Rough figures, taken from calculations and perturbed at random

approximate HSE predicts that the (Al_Ti–V_Sr) defect complex in tetragonal strontium titanium trioxide (remark: sensitive to the host's soft mode; the perfect host can distort, which the reference lacks; the host may rearrange around Al_Ti–v_Sr(0); the host may rearrange around v_Sr(0)) has a pairing energy for neutral defects (energy released on pairing) of 0.63 eV.
approximate HSE predicts that the (Ga_Zr–Nb_Zr) defect complex in monoclinic zirconium(IV) oxide (remark: the host may rearrange around Ga_Zr–Nb_Zr(+2); the host may rearrange around Ga_Zr(+1)) has a pairing energy for Ga_Zr• + Nb_Zr• ⇌ (Ga_Zr–Nb_Zr)•• (energy released on pairing) of -0.28 eV.
approximate HSE gives the (As_N–Li_Ga) defect complex in gallium mononitride (GaN) (remark: As_N–Li_Ga can rearrange into a lower defect) a pairing energy for As_N× + Li_Ga′′ ⇌ (As_N–Li_Ga)′′ (energy released on pairing) of 0.71 eV.
approximate HSE predicts that the (B_C–P_C) defect complex in 4H-carborundum has a pairing energy for neutral defects (energy released on pairing) of 3.41 eV.
approximate r²SCAN predicts that vacancy-assisted diffusion of substitutional Cl on O sites in zircon-type hafnium(IV) silicate (I41/amd, no. 141) (charge state +3) has an E_m (3D) of 3.2 eV.
approximate HSE gives the (Nb_Hf–S_O) defect complex in monoclinic hafnium(IV) oxide (remark: some electrons of Nb_Hf–S_O(-2) may be the host's own; a level of Nb_Hf–S_O may be missing) a pairing energy for Nb_Hf′ + S_O′ ⇌ (Nb_Hf–S_O)′′ (energy released on pairing) of 0.76 eV.
approximate HSE predicts that migration of the Mg interstitial in zinc-blende ZnS (F-43m, no. 216) (charge state +2) has an E_m (3D) of 0.53 eV.
approximate HSE gives the (H_i–H_i) defect complex in rutile (titanium(IV) oxide) (remark: sensitive to the host's soft mode) a pairing energy for H_i• + H_i• ⇌ (H_i–H_i)•• (energy released on pairing) of 0.36 eV.
approximate HSE gives the (P_Ge–Sb_Si) defect complex in zinc-blende Si0.5Ge0.5 (atomically ordered alloy) (remark: P_Ge–Sb_Si(+2) can rearrange into a lower defect) a pairing energy for P_Ge• + Sb_Si• ⇌ (P_Ge–Sb_Si)•• (energy released on pairing) of -0.44 eV.
approximate HSE gives the (Si_In–V_Ga) defect complex in CuAu-type In0.5Ga0.5As (atomically ordered alloy) (remark: Si_In–v_Ga can rearrange into a lower defect) a (1-/2-) defect level above the top of the valence band of 0.34 eV.
approximate HSE gives the (Hf_Si–V_Si) defect complex in beta-trisilicon tetranitride (remark: Hf_Si–v_Si(0) can rearrange into a lower defect; the host may rearrange around Hf_Si–v_Si(0); the host may rearrange around Hf_Si–v_Si(-1); Hf_Si–v_Si can rearrange into a lower defect) a (0/1-) defect level above the top of the valence band of 1.66 eV.
approximate r²SCAN gives migration of the Zn interstitial in orthorhombic disilicon dinitride oxide (Cmc21, no. 36) (charge state 0) a ΔE_m ([0 0 1] direction) of 0.01 eV.
approximate HSE predicts that the point defect H_i in 2H-tungsten(IV) sulfide has a (1+/0) defect level above the top of the valence band of 1.21 eV.
approximate HSE gives N on Si's site next to interstitial Ni in diamond cubic Si (Fd-3m) (remark: the host may rearrange around N_Si–Ni_i(0)) a (1+/0) defect level above the top of the valence band of -0.02 eV.
approximate HSE gives the (Si_Zn–Si_Zn) defect complex in zinc monoxide (ZnO) (remark: Si_Zn–Si_Zn(+4) may not be converged) a pairing energy for Si_Zn•• + Si_Zn•• ⇌ (Si_Zn–Si_Zn)•••• (energy released on pairing) of -1.97 eV.
approximate HSE predicts that the (Ge_La–N_O) defect complex in A-type lanthanum sesquioxide has a (3+/2+) defect level above the top of the valence band of 1.57 eV.
approximate HSE predicts that the (N_O–Zn_Ga) defect complex in indium gallium zinc oxide (InGaZnO4) (P2/m, no. 10) (atomically ordered alloy) has a (1-/2-) defect level above the top of the valence band of 2.73 eV.
approximate HSE gives the (Zr_Sc–Zr_Sc) defect complex in C-type scandium sesquioxide a pairing energy for Zr_Sc′ + Zr_Sc× ⇌ (Zr_Sc–Zr_Sc)′ (energy released on pairing) of 0.05 eV.
approximate HSE predicts that the (B_Be–B_Be) defect complex in wurtzite beryllium monoxide (P63mc, no. 186) has a pairing energy for E_F at midgap (energy released on pairing) of -0.5 eV.
approximate r²SCAN predicts that migration of the N interstitial in platinum (Pt) has an E_m (3D) of 2.13 eV.
approximate r²SCAN gives vacancy-assisted diffusion of substitutional F on N sites in WC-type tantalum(III) nitride (P-6m2, no. 187) a migration energy for two-dimensional diffusion in the (0 0 1) plane of 3.67 eV.
approximate HSE gives the (H_i–O_i) defect complex in α-aluminum(III) oxide a (1+/1-) defect level above the top of the valence band of 3.74 eV.
approximate HSE gives the (C_O–S_O) defect complex in beta-gallium sesquioxide a (2+/0) defect level above the top of the valence band of 1.46 eV.
approximate HSE gives P migration by the interstitial mechanism in HfZrO4 (Pc) (ordered ferroelectric, charge -1) a ΔE_m ([0 0 1] direction) of 0.29 eV.
approximate r²SCAN gives migration of the Ag interstitial in garnet Y3Al5O12 (Ia-3d, no. 230) (charge state +1) an E_m (3D) of 0.4 eV.
approximate HSE gives the (Mo_In–H_i) defect complex in bixbyite diindium trioxide a pairing energy for E_F at midgap (energy released on pairing) of -0.97 eV.
approximate HSE gives the (V_La–V_O) defect complex in rhombohedral lanthanum aluminium oxide (R-3c, no. 167) a (1+/0) defect level above the top of the valence band of 0.64 eV.
approximate HSE gives Zn on Ga's site next to a vacancy of As in zinc-blende GaAs (F-43m) (remark: v_As can rearrange into a lower defect) a pairing energy for Zn_Ga′ + V_As• ⇌ (Zn_Ga–V_As)× (energy released on pairing) of 0.45 eV.
approximate HSE gives the point defect C_S in 2H-moly disulfide (P63/mmc, no. 194) a (0/1-) defect level above the top of the valence band of 0.5 eV.
approximate HSE gives Ge on C's site next to interstitial C in C (Fd-3m) a pairing energy for Ge_C× + C_i• ⇌ (Ge_C–C_i)• (energy released on pairing) of 0.93 eV.
approximate HSE predicts that the (Sb_Ge–Si_Ge) defect complex in rutile germanium(IV) oxide (P42/mnm, no. 136) has a pairing energy for Sb_Ge• + Si_Ge× ⇌ (Sb_Ge–Si_Ge)• (energy released on pairing) of 0.19 eV.
approximate HSE predicts that the (As_Te–P_Te) defect complex in cadmium(II) telluride (CdTe) (remark: the host may rearrange around As_Te(+1); the host may rearrange around P_Te(+1)) has a pairing energy for As_Te• + P_Te• ⇌ (As_Te–P_Te)•• (energy released on pairing) of 0.84 eV.